Machine-learning estimates for possibly hypothetical materials:

F2 Nb1 S2 (P-1), (010) facet, from the bulk band edges / ML-HSE06 / ionization potential: 6.10 eV